Approximate values from a learned model for possibly hypothetical materials:

Task: estimate the ML-r2SCAN result for Ba in Cu at 700 K.
Answer: free energy of segregation to grain boundaries -2.3 eV

Task: estimate the ML-r2SCAN result for a solid solution of barium in platinum at a temperature of 700 K.
Answer: free energy of segregation to grain boundaries -1.9 eV